Properties predicted by machine learning for real and hypothetical materials (not simulated directly):

Compound & Space group & Theory & Average electron effective mass [m0] \\
\hline
potassium copper niobium nitride KCu$_2$NbN$_4$ & No. 40 & ML-r2SCAN meta-GGA & 1.28 \\
LiNpO$_6$P & No. 2 & ML-r2SCAN meta-GGA & 10.7 \\
Ca2NiWO6 & P21/c & ML-r²SCAN+U & 3.8 \\
bismuth indium oxide BiInO$_3$ & No. 12 & ML-r2SCAN meta-GGA & 0.61 \\
ScRh3F12 & P63/mmc & ML-r²SCAN+rVV10 & 3.1 \\
KPSeS$_2$ & No. 71 & ML-r²SCAN+rVV10 & 0.78 \\
CaMn2P2 & P-3m1 & ML-r2SCAN meta-GGA & 0.92 \\
francium rubidium bromide Fr$_2$RbBr$_3$ & No. 164 & ML-r²SCAN+rVV10 & 0.35 \\
C$_{16}$H$_{20}$O$_2$P$_2$ & No. 14 & ML-r²SCAN+rVV10 & 4.4 \\
Cs2NaMoCl6 & Fm-3m & ML-r²SCAN+U+rVV10 & 1.11 \\
C$_{26}$H$_{46}$Si$_2$ & No. 2 & ML-r²SCAN+rVV10 & 5.1 \\
MoNiFe$_2$SCl$_9$ & No. 15 & ML-r²SCAN+U+rVV10 & 15.9 \\